Output of a DFT surrogate for known or invented materials (not first-principles results):

When Ge on P's site in Zn2SnSiP4 [I-4] is calculated with ML-r²SCAN with HSE06 band edges (remark: further charges may be stable), the ε(0/-) − E_v is 0.6 eV.

When Cu_Ga in Ga2TeS2 [I41md, no. 109] is calculated with ML-r²SCAN+rVV10 with HSE06 band edges (remark: further charges may be stable), the ε(0/-) − E_v is 0.9 eV.

We ran ML-r²SCAN with HSE06 band edges on Dy on K's site in KCdAlTe3 [C2/c] (remark: further charges may be stable; 4f levels left out) and found that its ε(0/-) − E_v is 2.2 eV.

When Tb on Ge's site in MgBeGe2As4 [I-4] is calculated with ML-r²SCAN with HSE06 band edges (remark: further charges may be stable; 4f levels left out), the ε(0/-) − E_v is 0.1 eV.

We ran ML-r²SCAN+rVV10 with HSE06 band edges on H_i in RbSeCN [Pnma, no. 62] (remark: further charges may be stable) and found that its ε(0/-) − E_v is 2.2 eV.

We ran ML-HSE06 hybrid DFT on C_N in zinc-blende AlN (remark: further charges may be stable) and found that its ε(0/-) − E_v is 2.0 eV.

We ran ML-DD-RSH-CAM on Li_Zn in Cu2ZnGeSe2S2 [Pmn21, no. 31] (remark: further charges may be stable) and found that its ε(0/-) − E_v is 0.1 eV.

When V_Tm in half-Heusler TmPtSb is calculated with ML-r²SCAN with HSE06 band edges (remark: further charges may be stable; 4f levels left out), the ε(0/-) − E_v is 0.0 eV.

We ran ML-HSE06 hybrid DFT on S_Sb in AlRuSbS2 [Pca21, no. 29] (remark: further charges may be stable) and found that its ε(0/-) − E_v is 1.4 eV.

We ran ML-DD-RSH-CAM on Ag vacancy in Ag2GaBS4 [I-4] (remark: further charges may be stable) and found that its ε(0/-) − E_v is 0.2 eV.

When K_Ba in Ba4Hf3O10 [I4/mmm, no. 139] is calculated with ML-r²SCAN with HSE06 band edges (remark: further charges may be stable), the ε(0/-) − E_v is 0.8 eV.

We ran ML-HSE06 hybrid DFT on Ir_Si in SiO2 [P3221, no. 154] (remark: further charges may be stable) and found that its ε(0/-) − E_v is 4.6 eV.